Machine-learning estimates, not calculations

Within ML-HSE06, a substitutional C impurity at the Ga site paired with the Li interstitial (C(Ga)–Liᵢ) in wurtzite gallium nitride is found to have a binding energy (positive if they attract) (C_Ga(+1) + Li_i(+1) + 2 e⁻ → C_Ga–Li_i(0)) of 0.95 eV. Within estimated HSE06, N on O's site next to interstitial O in monoclinic ZrO2 in P21/c is found to have a binding energy (positive if they attract) (N_O(+3) + O_i(0) → N_O–O_i(+3)) of 2.82 eV.